compound & method & remark & result \\
\hline
Pt$_3$Sn(111) on a rock salt-type TaN(001) substrate & ML-r2SCAN+rVV10 & this method failed a lab check & work of separation 3.08 J m-2 \\
Rh(111)/single-layer SnSe junction & ML-r2SCAN+rVV10 with HSE06 band edges & this method failed a lab check & electron Schottky barrier 0.58 eV \\